Rough figures, taken from calculations and perturbed at random

At the approximate HSE06 level, the C_O–C_O complex in α-Al₂O₃ (remark: C_O–C_O(+8) may not be converged; the host may rearrange around C_O–C_O(+8); C_O(+4) may not be converged; a level of C_O–C_O may be missing) shows a complex binding energy (energy released on pairing) for C_O⁴⁺ + C_O⁴⁺ ⇌ (C_O–C_O)⁸⁺ of -1.81 eV.
At the approximate HSE06 level, the Mg_Si–Cuᵢ complex in low quartz (SiO₂) (remark: Mg_Si–Cu_i can rearrange into a lower defect; the host may rearrange around Mg_Si(0)) shows a complex binding energy (energy released on pairing) for Mg_Si⁰ + Cuᵢ²⁺ ⇌ (Mg_Si–Cuᵢ)²⁺ of 2.16 eV.
At the approximate HSE06 level, the Hᵢ–Hᵢ complex in ferroelectric orthorhombic HfO₂ shows a complex binding energy (energy released on pairing) for Hᵢ¹⁻ + Hᵢ¹⁻ ⇌ (Hᵢ–Hᵢ)²⁻ of -0.01 eV.
At the approximate HSE06 level, the Be_B–Si_B complex in h-BN in P6₃/mmc, hexagonal shows a complex binding energy (energy released on pairing) for neutral pair from neutral constituents of 4.16 eV.